At the ML-r2SCAN+rVV10 level, TlLaSn3Se5 in R3m shows a predicted band gap with SOC of 0.66 eV.
At the ML-HSE06 hybrid DFT level, BaMg3GaSbAs3 in Cm shows a predicted band gap with SOC of 0.13 eV.